# Values estimated by a neural network for real and hypothetical materials

rhombohedral RbAmTe$_{2}$ (R-3m, no. 166)
functional: ML-r²SCAN
formation enthalpy: -1.4 eV atom⁻¹

tetragonal Pb$_{2}$NiF$_{6}$ (I4/mmm, no. 139)
functional: ML-r2SCAN+U
formation enthalpy: -2.4 eV atom⁻¹

MoAgAsS (P-6m2)
functional: ML-r2SCAN+rVV10
formation enthalpy: -0.4 eV atom⁻¹

orthorhombic Sr$_{3}$TaP$_{4}$ (Pnma, no. 62)
functional: ML-r2SCAN+rVV10
formation enthalpy: -1.1 eV atom⁻¹